{"formula": "MoZr4C2N2", "sg": "No. 139", "xc": "ML-DFT-r2SCAN", "formation enthalpy [eV per atom]": -1.28}
{"formula": "CuTh2RaN5", "sg": "No. 71", "case": "(103) face", "xc": "ML-DFT-r2SCAN", "energy of adsorption of OH (r²SCAN meta-GGA) [eV]": -1.34}
{"formula": "CrSnVTe4", "sg": "Cm", "case": "(20-1) surface", "xc": "ML-RPBE", "hydrogen adsorption energy calculated with the RPBE functional [eV]": 0.53}
{"formula": "SnSrTe3", "sg": "No. 62", "xc": "ML-r2SCAN+rVV10", "predicted Eg [eV]": 0.00}
{"formula": "MgAc2N2I2", "sg": "No. 139", "xc": "ML-DFT-r2SCAN", "effective mass (holes) [m₀]": 0.95}
{"formula": "a-In–Co–Te (24 at.% In, 22 at.% Co and 54 at.% Te)", "xc": "ML-DFT-r2SCAN", "remark": "a learned potential made the glass", "static dielectric constant": 22.0}
{"formula": "ordered Mg0.5Zn0.5O", "sg": "No. 166", "case": "substitutional aluminum impurity at the magnesium site (Al_Mg)", "xc": "ML-r2SCAN with HSE06 band edges", "remark": "further charges may be stable", "(+1/0) defect level above the top of the valence band [eV]": 4.45}
{"formula": "Li14ScZn7F31", "sg": "P-3m1", "xc": "ML-DFT-r2SCAN", "mean linear CTE at 300 K [×10⁻⁶ K⁻¹]": 24.1}
{"formula": "ZrSiTe/single-layer GaS", "xc": "ML-r2SCAN+rVV10 with HSE06 band edges", "remark": "this method failed a lab check", "Schottky barrier to the conduction band [eV]": 1.33}
{"formula": "MoK3N3", "sg": "No. 63", "case": "(110) face", "xc": "ML-DFT-r2SCAN", "E_vac − E_VBM [eV]": 2.16}
{"formula": "Al2Ca3F12", "sg": "No. 230", "xc": "ML-r2SCAN+rVV10", "predicted Eg [eV]": 7.71}
{"formula": "Ga3Rh10Ti7", "sg": "No. 12", "case": "(100) face", "xc": "an ML model of the study of adsorption in HSE06 (starting from r2SCAN+rVV10's structures)", "CO adsorption energy (HSE06) [eV]": -1.70}